Approximate values: calculated results with some random noise added.

Method: approximate r2SCAN+rVV10 with HSE06 band edges; property: conduction band step from the substrate to the film; structure: rhombohedral KPrS2(0001) on trigonal SrZn2P2(0001) (remark: 4f levels left out); value: 2.38 eV.
The table lists the approximate r2SCAN (VASP, relaxed) segregation energy with respect to a bulk site for substitutional C on Si site 1 (3 Ti, 2 Ge and 1 Si neighbors) in plane 1 of the amorphous Ti0.50(Si,Ge)0.50/Si0.5Ge0.5 interface (sample 2) as about -1.02 eV.
Here the change in electron barrier height (ΔΦB,n) for the P-for-Si substitution in layer 3 of a-Ti0.50(Si,Ge)0.50/Si0.5Ge0.5 interface sample 3 (site 1, NN: 2 Ge + 2 Si) is given by approximate r2SCAN (Ansatz, on VASP's structure) as -0.3 eV.
When a pair made of an aluminum dopant on a gallium site and a gallium interstitial in wurtzite gallium nitride (P63mc, No. 186) (remark: Al_Ga–Ga_i(+3) has rearranged away from the named sites) is treated with approximate DFT-HSE06, the metastable (3+/2+) charge transition level below the CBM is 0.93 eV.
The short answer is that the approximate r2SCAN+rVV10 with HSE06 band edges conduction band step from the substrate to the film for hexagonal ZnS(10-10) [4H polytype] on stannite-type Ag2ZnSnS4(110) is about 1.5 eV.
For reference, the approximate DFT-r2SCAN metastable (4+/3+) charge transition level above the VBM for a pair made of a nitrogen dopant on an oxygen site and hydrogen in an interstitial position in α-alumina (R-3c, No. 167) (remark: N_O–H_i(+4) may not be converged; the host may rearrange around N_O–H_i(+4)) is -0.21 eV.
With exchange and correlation described by approximate r2SCAN+rVV10 with HSE06 band edges, the hole injection barrier for the tetragonal TaO2(110)/rhombohedral KSmS2(0001) interface (remark: this method failed a lab check: a barrier's change between two metals on one substrate; 4f levels left out) is about 0.23 eV.
What does approximate DFT-HSE06 give for the dopant energy at the interface relative to that in bulk GaAs of substitutional S on the As site at the In0.25Ga0.75As/GaAs(001) interface (incorporated dose: 1.56x10^14 at/cm2)? -0.07 eV.
What does approximate DFT-HSE06 give for the Eb for neutral pair from neutral constituents (energy cost of separating the pair) of a pair made of a hafnium dopant on an aluminum site and a nitrogen vacancy in w-aluminum nitride? 2.45 eV.
This section concerns a pair made of a nitrogen dopant on a carbon site and a phosphorus dopant on a silicon site in 4H-silicon carbide, whose metastable (+/0) charge transition level below the CBM in approximate DFT-HSE06 is about 1.03 eV.
When Ta migration by the interstitial mechanism in HfZrO4 (Pc, ordered ferroelectric, charge +5) (remark: The r2SCAN search in the smaller supercell gave a path whose top lies 0.3 eV above this path's highest saddle in that same cell; r2SCAN's barrier changed by -0.65 eV from the smaller supercell to the larger, so it may not be converged in the cell's size) is treated with approximate DFT-r2SCAN, the upper bound on the migration barrier in the (0 1 0) plane is about 2.97 eV.
The approximate r2SCAN+rVV10 with HSE06 band edges valence band step from the substrate to the film for C2/m Ga4GeO8(20-1) on F-43m InSb(111)A is -3.54 eV.
Approximate r2SCAN+rVV10 with HSE06 band edges puts the valence band step from the top layer to the bottom layer for PtSe2 on SnSe2 (remark: this method failed a lab check: barrier for holes) at about -0.91 eV.
Entry for a pair made of a germanium dopant on a zirconium site and a silicon dopant on a zirconium site in monoclinic zirconia: approximate DFT-HSE06 Eb for neutral pair from neutral constituents (energy cost of separating the pair) = about 0.84 eV.
Approximate DFT-HSE06 | a pair made of an aluminum dopant on a silicon site and a carbon dopant on a silicon site in β-silicon nitride (P63/m, No. 176) | (2-/3-) charge transition level below the CBM | 1.3 eV
This section concerns a pair made of substitutional carbon and substitutional sulfur in diamond cubic silicon, whose Eb for neutral pair from neutral constituents (energy cost of separating the pair) in approximate DFT-HSE06 is about 1.2 eV.
